Machine-learning estimates, not calculations

Calculations on Sn on Si's site next to interstitial Fe in diamond cubic Si [Fd-3m] with surrogate DFT-HSE06 (remark: shallow levels aren't counted) yield a (+/0) thermodynamic transition level above the valence band edge of 0.79 eV.
Calculations on a complex of a Zn atom occupying a Zr lattice site and a Sr atom occupying a Hf lattice site in ordered Hf$_{0.5}$Zr$_{0.5}$O$_{2}$ [Pc] (ordered alloy) with ML-estimated DFT-HSE06 (remark: shallow levels aren't counted) yield a (-/2-) thermodynamic transition level above the valence band edge of 1.31 eV.
Calculations on B on Hf's site next to Sn on Hf's site in monoclinic HfO2 [P21/c] with ML-predicted DFT-HSE06 (remark: shallow levels aren't counted) yield a (0/-) thermodynamic transition level above the valence band edge of 0.99 eV.
With estimated DFT-r2SCAN, we obtain for $\mathrm{Nb_{i}}$ diffusion in monoclinic zirconium dioxide [P2$_{1}$/c] (+2 charge state) a migration barrier of 2.57 eV.